Properties predicted by machine learning for real and hypothetical materials (not first-principles results):

According to ML-DD-r2SCANH with spin-orbit coupling, orthorhombic potassium lanthanum bismuth oxide (K8LaBi3O10) in Aea2, #41 has a predicted band gap E_g of 4.9 eV.
According to ML-r²SCAN, the (001) facet of tetragonal KAg9Cu2 intermetallic in I41/amd, #141 has a surface energy per unit area of 0.8 J/m2.